# Estimates from a network trained on simulations for real and hypothetical materials (not simulated directly)

formula	space group	method	predicted band-gap energy [eV]
CaSO4	P21/c	ML-DD-r²SCANH with spin-orbit coupling	10.4
Na5Au3Hf4O12	P-62m	ML-HSE06 hybrid DFT	3.2